Surrogate-model predictions

surrogate r²SCAN+rVV10 run on P6_3mc magnesium telluride (10-10)/Fdd2 Ba3P4(010) stack finished: work of separation = 0.8 J/m²
surrogate r²SCAN+rVV10 run on Pnma hafnium monosilicide (001)/R-3c aluminum fluoride (10-14) stack (remark: this method failed a lab check: work of separation) finished: work of separation = 0.7 J/m²
surrogate r²SCAN+rVV10 run on I4/mcm thallium indium ditelluride (110)/P-3m1 MgBe2N2(10-11) stack finished: work of separation = 0.4 J/m²
surrogate r²SCAN+rVV10 run on Pnma iron monoboride (210)/Fdd2 gold(III) oxide (110) stack (remark: this method failed a lab check: work of separation) finished: work of separation = 4 J/m²